Machine-learning estimates, not calculations

Formula; Space group; System; Method; Remark; Result
ordered Hf0.5Zr0.5O2; Pc, no. 7; Cd_Zr-La_Hf, chemically ordered alloy; estimated HSE; shallow levels aren't counted; transition level above valence band (0/-1) 0.91 eV
theta-Al2O3; C2/m; Y on Al's site next to a vacancy of O; ML-predicted HSE; -; binding energy (positive if they attract) (between neutral defects) 0.59 eV
4H-SiC; P63mc, no. 186; Cl_C-Mn_i; ML-HSE; -; binding energy (positive if they attract) (Fermi level at the conduction band's bottom) 1.36 eV
zincblende ZnS; -; Co diffusing interstitially, charge state +2; ML-estimated r²SCAN; -; migration barrier 0.48 eV